compound, space group, theory, energy of formation [eV/atom]
Y3Hf3CoTe2, P-62m, ML-PBEsol, -0.6
LiEr₃In₄, "P4/mmm, No. 123", ML-r2SCAN, -0.5